Estimates, from a fitted model

compound | ML-estimated formation enthalpy [eV/atom]
Mg$_{2}$CrIr$_{3}$Pt$_{6}$ intermetallic is -0.35
PN0.1854Li0.7416 is -0.49
PbBr$_{4}$ (lead bromide) is -0.56
Ti$_{6}$Co$_{23}$ intermetallic is -0.23
Ba3FeSe4Br is -1.82
Ta$_{8}$Au intermetallic is -0.07
Rb$_{3}$GaN$_{2}$ (rubidium gallium nitride) is -0.21
FeKBr4 is -1.16
I$_{2}$O$_{7}$ is -0.14
CaVOs$_{11}$ intermetallic is 0.01
Pt$_{5}$Sn intermetallic is -0.27
NbGa$_{2}$ intermetallic is -0.32
ZnI (zinc iodide) is -0.62
CuI2 is -0.23
GdCoO$_{2.868}$S$_{0.1}$ is -2.65
H$_{5}$O$_{6}$Tl$_{2}$V is -1.26
Cl5Cr is -0.78
Li$_{3}$InN$_{2}$ (lithium indium nitride) is -0.49
C$_{2}$CeO$_{6}$ is -2.20
MgTi$_{2}$ intermetallic is 0.01
Sc$_{23}$Se$_{6}$ is -0.83
BiS$_{0.05}$Se$_{0.95}$I is -0.36
HNSr$_{2}$ is -0.74
ScGaCo$_{2}$ intermetallic is -0.47